Rough figures, taken from calculations and perturbed at random.

The predicted E(impurity at interface) − E(impurity in bulk Si) for a substitutional In impurity (Ge or Si site) at the Si0.5Ge0.5-on-Si(110) interface (1.19×10¹⁴ per cm²) (remark: the alloy is an ordered stand-in), using approximate r2SCAN meta-GGA, is about -0.2 eV.
For a substitutional In impurity (Ge or Si site) at the Si0.5Ge0.5-on-Si(110) interface (1.19×10¹⁴ per cm²) (remark: the alloy is an ordered stand-in), the approximate HSE06 hybrid DFT bulk-to-interface segregation energy ΔE_seg (Si0.5Ge0.5 bulk reference) is 0.0 eV.
If you need the E(impurity at interface) − E(impurity in bulk Ge) for P in place of Ge or Si at the interface of Ge on Si(001) (1.69×10¹⁴ per cm²), approximate r2SCAN meta-GGA gives -0.28 eV.
Result for Sb substituting for N at the In0.25Ga0.75N/GaN(0001) heterointerface (2.85×10¹⁴ per cm²), approximate r2SCAN meta-GGA level, bulk-to-interface segregation energy ΔE_seg (In0.25Ga0.75N bulk reference): about -0.09 eV.
For an interstitial bromine impurity at the film-substrate interface of Si0.5Ge0.5 on Si(110) (1.19×10¹⁴ per cm²) (remark: another sort of site lies lower; the alloy is an ordered stand-in), the E(impurity at interface) − E(impurity in bulk Si) expected from approximate HSE06 hybrid DFT is -0.2 eV.
Approximate r2SCAN meta-GGA predicts the bulk-to-interface segregation energy ΔE_seg (In0.5Ga0.5As bulk reference) for B in place of Ga or In at the interface of In0.5Ga0.5As on InP(001) (0.72×10¹⁴ per cm²) to be -0.27 eV.
Entry for Sb in place of Ge or Si at the interface of Si on Si0.75Ge0.25(001) (1.66×10¹⁴ per cm²) (remark: the alloy is an ordered stand-in): approximate HSE06 hybrid DFT bulk-to-interface segregation energy ΔE_seg (Si0.75Ge0.25 bulk reference) = 0.0 eV.
For a substitutional Be impurity (Ge or Si site) at the Si0.5Ge0.5-on-Si(111) interface (1.95×10¹⁴ per cm²) (remark: the alloy is an ordered stand-in), the E(impurity at interface) − E(impurity in bulk Si) expected from approximate r2SCAN meta-GGA is -0.5 eV.
Turning to N in place of P at the interface of In0.5Al0.5P on In0.5Ga0.5P(001) (1.55×10¹⁴ per cm²), the approximate HSE06 hybrid DFT bulk-to-interface segregation energy ΔE_seg (In0.5Ga0.5P bulk reference) amounts to about -0.63 eV.
Result for Mn substituting for Al or Ga at the Al0.5Ga0.5As/GaAs(001) interface (1.56×10¹⁴ per cm²), approximate r2SCAN meta-GGA level, bulk-to-interface segregation energy ΔE_seg (GaAs bulk reference): about 0.00 eV.
According to approximate HSE06 hybrid DFT, the E(impurity at interface) − E(impurity in bulk Si) for Mg in place of Ge or Si at the interface of Si on Si0.75Ge0.25(001) (1.66×10¹⁴ per cm²) (remark: the alloy is an ordered stand-in) equals -0.26 eV.
Modelling P_Ge or P_Si at the Si0.5Ge0.5/Ge(001) heterointerface (0.78×10¹⁴ per cm²) (remark: the alloy is an ordered stand-in) with approximate r2SCAN meta-GGA, one finds that the E(impurity at interface) − E(impurity in bulk Ge) is -0.1 eV.
